Predictions of a model fitted to DFT for known or invented materials (not calculations)

Compound; Space group; System; Method; Remark; Result
Be2 Fe2 Ga1 Ni1; P4/mmm, tetragonal; (001) slab; ML-RPBE; -; N adsorption energy (RPBE) -0.85 eV
Ag2 Hg1 Se3 Si1 Te1; Cm, monoclinic; (010) slab; ML-r²SCAN; -; surface energy per unit area 0.30 J/m2
Be1 Hg3 Se4; P-3, trigonal; (11-20) slab, from the bulk band edges; ML-r2SCAN+rVV10; -; ionization energy 5.60 eV
In0.375Ga0.625As0.0625Sb0.9375/In0.5Al0.4375Ga0.0625P, coherently strained to (001)-oriented InP; -; -; ML-HSE06 + SOC; this method failed a lab check; barrier height for holes going from In0.375Ga0.625As0.0625Sb0.9375 to In0.5Al0.4375Ga0.0625P 1.45 eV
Ge2 S3 Se2 Te2; P-4, tetragonal; (113) slab, from the bulk band edges; ML-HSE06; -; ionization energy 6.03 eV
ZrMo2/H-terminated diamond (111) interface; -; -; ML-r²SCAN; -; interfacial energy 1.46 J/m2
Pd(001) on Ni2Si(100) (Co2Si structure); -; -; ML-r2SCAN+rVV10; this method failed a lab check; ideal work of separation 3.82 J/m2
La3RuBr3; I4132; -; ML-HSE06; -; estimated energy gap 0.00 eV
monolayer WSSe (S side down) on Hf(0001); -; -; ML-r2SCAN+rVV10; -; unrelaxed work of adhesion 2.71 J/m2
Ca4SiP4; P-43n; at 300 K; ML-r²SCAN; -; κL (isotopically pure) 4.1 W m-1 K-1
O5 S2 Sm2 Ti2; I4/mmm, tetragonal; Nd_Sm defect; ML-DD-RSH-CAM; "further charges may be stable; 4f levels left out"; (0/-1) level relative to the valence band maximum 2.57 eV
Ca3NdSc3O9; P-1; -; ML-r2SCAN+rVV10; 4f levels left out; estimated energy gap 4.18 eV
lanthanum gallate/Ba0.5Sr0.5Zr0.25Ti0.75O3, coherently strained to (001)-oriented La0.5Y0.5ScO3; -; -; an ML model of a dielectric-dependent hybrid + SOC; this method failed a lab check; barrier height for holes going from LaGaO3 to Ba0.5Sr0.5Zr0.25Ti0.75O3 -0.09 eV
a-Ti0.47W0.28Zr0.25O2.28; -; -; ML-r2SCAN+rVV10; a learned potential made the glass; Young's modulus 86 GPa
LaY4Sb5; Immm; -; ML-r2SCAN+rVV10; -; shear modulus 38.5 GPa
Ga3 Ge1 Ni3 Zn1; R-3m, rhombohedral; -; ML-r²SCAN; -; plasma frequency ωp 6.00 eV
GaHf2O4; P21/c; (102) surface; ML-RPBE; -; H adsorption energy (RPBE) -0.30 eV
TiV3N6; P21/m; (10-2) surface; ML-r²SCAN; -; vacuum work function 5.20 eV
HfNi2Ga/silicon (110) interface; -; -; ML-r2SCAN with HSE06 band edges; this method failed a lab check; Schottky barrier Φn 0.43 eV
Cd1 Cs1 Na1 Te2; Cccm, orthorhombic; (001) slab; ML-r2SCAN+rVV10; -; ionization energy 4.02 eV
amorphous Si40Mo27Mg19Sr14 oxide; -; -; ML-r²SCAN; a learned potential made the glass; static dielectric constant ε0 8.4
amorphous Ni41W33Ir17P9; -; -; ML-r²SCAN; "a learned potential made the glass; the modulus is about 15% above a fully relaxed glass's"; Young's modulus 178 GPa
La1 Sn2; I4_1/amd, tetragonal; -; ML-r2SCAN, quasi-harmonic to first order; -; αV/3 at 300 K (r2SCAN) 15.8 10⁻⁶/K
cubic cadmium telluride (111)A/hexagonal molybdenum disulfide (0001) heterojunction; -; -; ML-r2SCAN+rVV10 with HSE06 band edges; -; barrier height for holes going from CdTe to MoS2 0.71 eV